The following values are all machine-learning estimates of the named functional's results, rather than calculations or measurements. Some random noise has been added.

In ML-predicted HSE06, the association energy for neutral pair from neutral constituents (energy cost of separating the pair) associated with a gold substitutional on silicon next to an oxygen self-interstitial in zircon (ZrSiO₄) is 0.9 eV.
[ML-predicted HSE06] The binding energy Eb for neutral pair from neutral constituents (energy released on pairing) for the O_i–Ag_i pair in wurtzite BeO is 4.2 eV.
Turning to a complex of a substitutional lithium impurity at the silicon site and an oxygen vacancy defect in sinoite (Si₂N₂O), the ML-predicted HSE06 E_bind (isolated defects minus complex) for neutral defects amounts to 5.4 eV.
The table lists the ML-predicted HSE06 complex binding energy (neutral pair from neutral constituents, energy cost of separating the pair) for the Re_Ga–Te_As center in gallium monoarsenide (GaAs) as about 0.6 eV.
Q: What is the ML-predicted HSE06 binding energy (positive if they attract) (between neutral defects) for a complex of a nitrogen vacancy and interstitial vanadium in sinoite (Si2N2O)? A: about 3.6 eV.
At the ML-predicted HSE06 level, the pairing energy for neutral pair from neutral constituents (positive means attraction) for the chlorine-hydrogen pair (ClAs–HAs) in AlAs is about 1.8 eV.
Within the ML-predicted HSE06 approximation, the E$_{bind}$ (neutral pair from neutral constituents, isolated defects minus complex) for a Hf–vacancy defect pair (Hf$_{\mathrm{i}}$–V$_{\mathrm{W}}$) in 2H-tungsten diselenide (P6$_3$/mmc) takes the value about 5.5 eV.
